Task: estimate the ML-r²SCAN+rVV10 with HSE06 band edges result for the ErAuSn(110)/BeTe(110) heterointerface (remark: 4f levels left out).
Answer: valence band lineup (ErAuSn measured from BeTe) 1.27 eV

Q: What does ML-r²SCAN+rVV10 with HSE06 band edges give for the cubic ZnS(111)A/AgGaS₂(110) heterointerface?
A: The valence band lineup (ZnS measured from AgGaS₂) is -0.38 eV.

Q: What does ML-r²SCAN+rVV10 with HSE06 band edges give for the Sb₂Te₃(0001)/SrCaGe(100) heterointerface?
A: The valence band lineup (Sb₂Te₃ measured from SrCaGe) is -0.28 eV.

Task: estimate the ML-r²SCAN+rVV10 with HSE06 band edges result for the LiI(100)/trigonal SiO₂(101̄1) heterointerface, coincidence cell 2.
Answer: valence band lineup (LiI measured from SiO₂) 3.32 eV

Task: estimate the ML-r²SCAN+rVV10 with HSE06 band edges result for C2/c Ta2O5(111) on F-43m ZnS(110).
Answer: valence band lineup (Ta₂O₅ measured from ZnS) -1.92 eV

Q: What does ML-r²SCAN+rVV10 with HSE06 band edges give for the BaO₂(110)/CsS(101) heterointerface, coincidence cell 2?
A: The valence band lineup (BaO₂ measured from CsS) is -0.48 eV.

Q: What does ML-r²SCAN+rVV10 with HSE06 band edges give for the HgCdTe₂(001) [zincblende (100)]/AgGaSe₂(101) heterointerface?
A: The valence band lineup (HgCdTe₂ measured from AgGaSe₂) is 0.50 eV.

Task: estimate the ML-r²SCAN+rVV10 with HSE06 band edges result for the ZnIn₂Se₄(100)/KCl(100) heterointerface.
Answer: valence band lineup (ZnIn₂Se₄ measured from KCl) 0.43 eV

Q: What does ML-r²SCAN+rVV10 with HSE06 band edges give for Pm-3m RbMnF3(100) on Pmn21 Cu2MgSiSe4(010)?
A: The valence band lineup (RbMnF₃ measured from Cu₂MgSiSe₄) is -0.82 eV.

Q: What does ML-r²SCAN+rVV10 with HSE06 band edges give for the Ba₂CaWO₆(112)/hexagonal CuI(101̄0) heterointerface?
A: The valence band lineup (Ba₂CaWO₆ measured from CuI) is -2.54 eV.

Task: estimate the ML-r²SCAN+rVV10 with HSE06 band edges result for Pm-3m SrTiO3(110) on Fm-3m KF(100).
Answer: valence band lineup (SrTiO₃ measured from KF) 2.55 eV

Q: What does ML-r²SCAN+rVV10 with HSE06 band edges give for the CuNbO₃(110)/CaZn₂P₂(0001) heterointerface?
A: The valence band lineup (CuNbO₃ measured from CaZn₂P₂) is -1.54 eV.

Q: What does ML-r²SCAN+rVV10 with HSE06 band edges give for the ThO₂(110)/trigonal SiO₂(011̄1) heterointerface, coincidence cell 2?
A: The valence band lineup (ThO₂ measured from SiO₂) is 0.98 eV.

Q: What does ML-r²SCAN+rVV10 with HSE06 band edges give for P-3m1 HfS2(0001) on F-43m GaN(110)?
A: The valence band lineup (HfS₂ measured from GaN) is -0.40 eV.

Task: estimate the ML-r²SCAN+rVV10 with HSE06 band edges result for Pnma BiCuS2(100) on Fm-3m ZrO2(110), fit 2.
Answer: valence band lineup (BiCuS₂ measured from ZrO₂) 2.40 eV

Task: estimate the ML-r²SCAN+rVV10 with HSE06 band edges result for the Lu₂Sn₂O₇(110)/MgB₇(010) heterointerface.
Answer: valence band lineup (Lu₂Sn₂O₇ measured from MgB₇) -2.94 eV

Q: What does ML-r²SCAN+rVV10 with HSE06 band edges give for the BaTe₂(112)/hexagonal BN(0001) heterointerface?
A: The valence band lineup (BaTe₂ measured from BN) is 3.03 eV.

Q: What does ML-r²SCAN+rVV10 with HSE06 band edges give for Cmc21 Al4CO4(110) on F-43m BAs(110)?
A: The valence band lineup (Al₄CO₄ measured from BAs) is -2.31 eV.

Task: estimate the ML-r²SCAN+rVV10 with HSE06 band edges result for the KF(100)/Si(110) heterointerface, coincidence cell 3.
Answer: valence band lineup (KF measured from Si) -4.60 eV

Q: What does ML-r²SCAN+rVV10 with HSE06 band edges give for the Si₂N₂O(010)/SrMg₂Bi₂(101̄1) heterointerface?
A: The valence band lineup (Si₂N₂O measured from SrMg₂Bi₂) is -3.44 eV.

Task: estimate the ML-r²SCAN+rVV10 with HSE06 band edges result for the ScAuSn(100)/Sr₃P₂O₈(011̄2) heterointerface.
Answer: valence band lineup (ScAuSn measured from Sr₃P₂O₈) 4.62 eV

Task: estimate the ML-r²SCAN+rVV10 with HSE06 band edges result for the SnSe₂(0001)/MgTi₂O₅(001) heterointerface.
Answer: valence band lineup (SnSe₂ measured from MgTi₂O₅) 0.21 eV

Task: estimate the ML-r²SCAN+rVV10 with HSE06 band edges result for Ia-3 Dy2O3(110) on P42/mnm TiO2(100) (remark: 4f levels left out).
Answer: valence band lineup (Dy₂O₃ measured from TiO₂) 0.09 eV

Task: estimate the ML-r²SCAN+rVV10 with HSE06 band edges result for R-3m KLaTe2(10-11) on P-31m PbSb2O6(10-11), fit 2.
Answer: valence band lineup (KLaTe₂ measured from PbSb₂O₆) 1.89 eV

Task: estimate the ML-r²SCAN+rVV10 with HSE06 band edges result for the AgCl(100)/monoclinic BiVO₄(010) heterointerface.
Answer: valence band lineup (AgCl measured from BiVO₄) 1.16 eV

Task: estimate the ML-r²SCAN+rVV10 with HSE06 band edges result for the SrSnO₃(101)/tetragonal HfO₂(001) heterointerface.
Answer: valence band lineup (SrSnO₃ measured from HfO₂) 0.90 eV

Task: estimate the ML-r²SCAN+rVV10 with HSE06 band edges result for the Ge₃N₄(101̄0)/ZnPtF₆(011̄2) heterointerface.
Answer: valence band lineup (Ge₃N₄ measured from ZnPtF₆) 1.61 eV

Task: estimate the ML-r²SCAN+rVV10 with HSE06 band edges result for the CaO(100)/CeO₂(110) heterointerface.
Answer: valence band lineup (CaO measured from CeO₂) 0.52 eV

Task: estimate the ML-r²SCAN+rVV10 with HSE06 band edges result for the Bi₂Te₂S(0001)/orthorhombic CsPbBr₃(010) heterointerface.
Answer: valence band lineup (Bi₂Te₂S measured from CsPbBr₃) 0.15 eV

Task: estimate the ML-r²SCAN+rVV10 with HSE06 band edges result for the YSF(0001)/CdBr₂(0001) [4H polytype] heterointerface, coincidence cell 2.
Answer: valence band lineup (YSF measured from CdBr₂) 1.25 eV

Task: estimate the ML-r²SCAN+rVV10 with HSE06 band edges result for the BiOBr(001)/SrS₂(112) heterointerface.
Answer: valence band lineup (BiOBr measured from SrS₂) -3.01 eV

Task: estimate the ML-r²SCAN+rVV10 with HSE06 band edges result for Fm-3m GeTe(110) on Fd-3m C(110).
Answer: valence band lineup (GeTe measured from C) 1.31 eV